Approximate values from a learned model for known or invented materials (not first-principles results)

- C7H5Cl2FN2O3 (P-1): ML-r2SCAN+rVV10 shifted to the HSE06 gap n(589 nm) 1.80
- Ba3 O15 Ta4 Ti1 (Pc): ML-r2SCAN shifted to the HSE06 gap n(589 nm) 2.17
- AlCr3HfSe8 (R3m): ML-r2SCAN shifted to the HSE06 gap n(589 nm) 3.72
- B2 C6 Sr2 Zn1 (C2/m): ML-r2SCAN shifted to the HSE06 gap n(589 nm) 2.89
- lanthanum hafnium oxide (La2Hf2O7) (C2/m): ML-r2SCAN shifted to the HSE06 gap n(589 nm) 1.88
- H18 N4 S30 (P-1): ML-r2SCAN+rVV10 shifted to the HSE06 gap n(589 nm) 2.27
- Cs1 Mo1 Rb1 S4 (Pnn2): ML-r2SCAN+rVV10 shifted to the HSE06 gap n(589 nm) 2.56
- Li2 S6 V2 W1 (P-1): ML-r2SCAN shifted to the HSE06 gap n(589 nm) 3.09
- Br7 Cs1 Sb2 (P-1): ML-r2SCAN+rVV10 shifted to the HSE06 gap n(589 nm) 2.28
- rock salt potassium fluoride: ML-r2SCAN shifted to the HSE06 gap n(589 nm) 1.39
- As2 Ga3 Se2 Tl1 (P-4m2): ML-r2SCAN shifted to the HSE06 gap n(589 nm) 3.59
- Cl2 H7 O4 P1 (P31): ML-r2SCAN+rVV10 shifted to the HSE06 gap n(589 nm) 1.57
- Mg1 O10 Si4 Zn1 (P4/mbm): ML-r2SCAN+U shifted to the HSE06 gap n(589 nm) 1.54
- molybdic oxide (MoO3) (Cmcm): ML-r2SCAN+rVV10 shifted to the HSE06 gap n(589 nm) 2.59
- HfTl4GaSbO8 (R3): ML-r2SCAN shifted to the HSE06 gap n(589 nm) 2.46
- Ba1 F6 K1 Rb1 Sr1 (P63/m): ML-r2SCAN shifted to the HSE06 gap + SOC n(589 nm) 1.46
- Br3 Eu1 O20 Sr4 V4 (P1): ML-r2SCAN shifted to the HSE06 gap n(589 nm) 2.02
- Cd3BaN2Cl2 (Cm): ML-r2SCAN+rVV10 shifted to the HSE06 gap n(589 nm) 2.31
- Ag1 S2 Y1 (R-3m): ML-r2SCAN shifted to the HSE06 gap n(589 nm) 2.55
- TlCr3GeMoO14 (Pmmm): ML-r2SCAN+U shifted to the HSE06 gap n(589 nm) 2.31
- KNi(CrO4)2 (C2/m): ML-r2SCAN+U shifted to the HSE06 gap n(589 nm) 2.43
- Br2 Cs1 Pr1 Te1 (Cmcm): ML-r2SCAN+rVV10 shifted to the HSE06 gap n(589 nm) 2.27
- C3H8N4O2 (P21/c): ML-r2SCAN shifted to the HSE06 gap n(589 nm) 1.74
- RhSb7Te16F48 (P1): ML-r2SCAN+rVV10 shifted to the HSE06 gap n(589 nm) 2.06